Rough figures, taken from calculations and perturbed at random

Task: estimate the approximate HSE06 result for the first-neighbour pair formed by a single F interstitial and Fe on the Ga sublattice in wurtzite GaN in P63mc (remark: Fe_Ga–F_i can rearrange into a lower defect; F_i can rearrange into a lower defect).
Answer: binding energy of the 0 complex 0.62 eV

Task: estimate the approximate HSE06 result for N substituting for O paired with one Ca atom in place of a host Al atom at nearest-neighbour distance in α-Al2O3 (remark: Ca_Al–N_O(+4) can rearrange into a lower defect; Ca_Al–N_O(+4) may not be converged; the host may rearrange around Ca_Al–N_O(+2); the host may rearrange around Ca_Al–N_O(+4)).
Answer: transition level above valence band (+4/+2) 0.21 eV

Task: estimate the approximate HSE06 result for a nearest-neighbor pair of a H interstitial and a Ga atom occupying a Si site in 4H-SiC.
Answer: 0/-2 thermodynamic level (from VBM) 2.69 eV

Q: What does approximate HSE06 give for Mg substituting for Ti and an extra H atom between lattice sites side by side in rutile TiO2 in P42/mnm (remark: sensitive to the host's soft mode; the host may rearrange around Mg_Ti–H_i(+1))?
A: The energy of the +1/-1 transition above the valence band top is 0.03 eV.

Task: estimate the approximate r2SCAN result for Ti interstitial in the +4 charge state in monoclinic HfO2.
Answer: migration barrier (along [1 0 1]) 2.88 eV

Task: estimate the approximate HSE06 result for C on Si's site next to interstitial Na in silicon (remark: the host may rearrange around C_Si–Na_i(0)).
Answer: neutral binding energy -0.73 eV

Task: estimate the approximate HSE06 result for Al on Si's site next to interstitial K in alpha-quartz SiO2 in P3221.
Answer: pair binding energy (Al_Si(0) + K_i(+1) → Al_Si–K_i(+1)) 0.11 eV

Q: What does approximate HSE06 give for a F interstitial in monoclinic ZrO2 (remark: the host may rearrange around F_i(0); F_i can rearrange into a lower defect)?
A: The thermodynamic 0/-1 level above the valence band is 1.2 eV.